Machine-learning estimates for real and hypothetical materials:

| Compound | Symmetry | Case | Theory | Remark | Result |
|---|---|---|---|---|---|
| ordered ScSe0.5S0.5 | No. 160 | - | ML-r2SCAN | - | reflectance (633 nm) 55.1 % |
| K2C2O4 | Pbam | interstitial K, in the growth that favours it most | ML-r2SCAN with HSE06 band edges | further charges may be stable | formation energy with Fermi level at valence band top (charge +2) -1.66 eV |